ML-r2SCAN predicts that BiIn$_6$Zn$_6$ (No. 71) has an interband ε2 (1.25 eV) of 68.
ML-r²SCAN+rVV10 predicts that amorphous Ga35In28Hf22Zr15 oxide (remark: a learned potential made the glass) has a mean bond length of 2.059 Å.
ML-r2SCAN gives Ca2Au2Cu3 (C2/m) a permittivity at 633 nm (ε1) of -9.0.
ML-r²SCAN+rVV10 gives a film of Ge(110) on P(010) an interface dipole of 0.00 eV.